Estimates, from a fitted model

For each compound: ML-estimated static dielectric constant; ML-estimated volume per atom [Å³/atom]; ML-estimated enthalpy of formation ΔH_f [eV/atom]; ML-estimated fundamental gap [electron volts]
Zr3PbS8 | 29.8 23.3 -1.5 1.55
AlO6RbSi2 | 5.8 14.49 -3.1 7.38
O8SnZr3 | 22.2 11.54 -3.3 5.00
Cd3YNb3O12 | 29.1 12.58 -2.6 3.76
Ca3CuS4 | 11.8 21.2 -1.9 2.35
Sr2Al1.05Mn0.95O5 | 12.7 13.10 -3.0 2.40
BaLa2O6Zr | 31.5 16.23 -3.7 4.84
Tb10Pb6O21 | 23.2 16.07 -2.9 3.07
Mg0.5Ni0.5O | 9.9 9.21 -2.2 4.09
Na4O27P8SiSr3 | 7.4 12.58 -2.8 7.52
NaCd0.7Sn1.3O4 | 11.6 12.43 -1.9 3.30
TiErSbO6 | 19.1 12.18 -2.9 3.33
Sr5SbTa2.7P0.3O15 | 23.5 13.49 -3.1 4.32
ZrCr3CdAs2O17 | 9.0 15.08 -1.8 2.42
Na0.0312Li3.0888PO4 | 5.9 9.80 -2.7 8.07
PbZr0.37Ti0.63O3 | 299 13.38 -2.6 3.69